Formula; Symmetry; Case; Functional; Remark; Result
MgCd7Se8; P3m1; Mg self-interstitial (Mg_i); ML-r2SCAN with HSE06 band edges; further charges may be stable; transition level ε(+1/0) measured from the VBM 1.8 eV
C8H18Cl2N6O4Ge; P-1; -; ML-r2SCAN+rVV10; -; effective mass of electrons 8 m0
melt-quenched amorphous Sc0.56Y0.3Si0.09Ti0.05O1.57; -; -; ML-DFT-r2SCAN; a learned potential made the glass; energy of formation per atom -3.5 eV atom⁻¹
melt-quenched amorphous Si3C (density 2.298 g/cm³); -; -; ML-r2SCAN+rVV10; a learned potential made the glass; ΔE_form 0.3 eV atom⁻¹
hexagonal GdInO3 (11-20) grown on orthorhombic LaOS (201); -; -; ML-r2SCAN+rVV10 with HSE06 band edges; 4f levels left out; valence band lineup (GdInO3 measured from LaOS) -2.3 eV
K2MgGeTe4; P-1; -; ML-DFT-HSE06; -; estimated VBM–CBM gap 1.6 eV
ScGeBO5; P-1; -; ML-DFT-r2SCAN; -; formation energy -2.7 eV atom⁻¹
amorphous SiO2/HfO2 with a mixed-oxide dipole layer (50% Dy, 50% Mo); -; -; ML-DFT-r2SCAN; "a learned potential made the glass; this method failed a lab check; the HfO2 is largely crystalline"; ΔVt -0.24 V
H-terminated diamond (001) covered by NiAs; -; -; ML-r2SCAN with HSE06 band edges; this method failed a lab check; n-type Schottky barrier 4.9 eV
SrCu2As2; P4/nmm; neutral As-site vacancy (V_As), μ_As at the As-rich limit; ML-DFT-r2SCAN; -; formation energy 1.0 eV
(10-14) Li9Mg3Cd3P7 surface; R-3m; from the bulk band edges; ML-DFT-r2SCAN; -; valence band maximum below the vacuum level 3.8 eV
KTlBiF6; P21/c; -; ML-DFT-r2SCAN; -; ε_∞ 2.9
Mg; Fm-3m; dilute Sc impurity; ML-DFT-r2SCAN; -; solution energy E_sol (elemental solute reference) 0.1 eV
Zr2Cu4IrAu2; Pnma; -; ML-DFT-r2SCAN; -; plasma frequency ω_p 3.2 eV
1L GaTe supported on In (001); -; -; ML-r2SCAN+rVV10 with HSE06 band edges; this method failed a lab check; n-type Schottky barrier 0.5 eV
K0.5Na0.5NbO3–PbSn0.75Ti0.25O3 heterointerface, pseudomorphic on SrTiO3(001); -; -; an ML model of a dielectric-dependent hybrid + spin-orbit coupling; this method failed a lab check; valence band lineup (K0.5Na0.5NbO3 measured from PbSn0.75Ti0.25O3) -0.8 eV
1L Bi2Te3 supported on NbSe2; -; -; ML-r2SCAN+rVV10; -; unrelaxed W_sep 0.3 J m⁻²
1L SnO supported on In (101); -; -; ML-r2SCAN+rVV10 with HSE06 band edges; this method failed a lab check; n-type Schottky barrier 1.6 eV
Sr2MgTaO5F; C2; -; ML-DFT-HSE06; -; estimated VBM–CBM gap 5.8 eV
amorphous Si49Mg33Al13La5 oxide; -; -; ML-DFT-r2SCAN; a learned potential made the glass; energy of formation per atom -3.0 eV atom⁻¹
Rb2PaW3O12; R-3m; -; ML-DFT-r2SCAN; -; estimated VBM–CBM gap 0.0 eV
InAlP (6.25% In)–AlGaP (75% Al) heterointerface, pseudomorphic on GaAs(001); -; -; ML-HSE06 + spin-orbit coupling; this method failed a lab check; valence band lineup (In0.0625Al0.9375P measured from Al0.75Ga0.25P) -0.1 eV
cubic GaAs (110) grown on cubic Li3Sb (110); -; -; ML-r2SCAN+rVV10 with HSE06 band edges; -; valence band lineup (GaAs measured from Li3Sb) -0.3 eV
melt-quenched amorphous Ge0.64Ta0.36O2.18; -; -; ML-DFT-r2SCAN; a learned potential made the glass; total dielectric constant (electronic + ionic) 10